MgCs<sub>2</sub>B<sub>2</sub>O<sub>6</sub> in P-1
functional: ML-r2SCAN meta-GGA
vibrational Helmholtz energy A<sub>vib</sub> at 600 K: -51 meV atom⁻¹

TeS<sub>2</sub>O<sub>8</sub> in C2/c
functional: ML-r²SCAN+rVV10
vibrational Helmholtz energy A<sub>vib</sub> at 600 K: -20 meV atom⁻¹

GeS<sub>2</sub> in Fdd2
functional: ML-r²SCAN+rVV10
vibrational Helmholtz energy A<sub>vib</sub> at 600 K: -126 meV atom⁻¹

WTmLaO<sub>6</sub> in P-31c
functional: ML-r2SCAN meta-GGA
vibrational Helmholtz energy A<sub>vib</sub> at 600 K: -68 meV atom⁻¹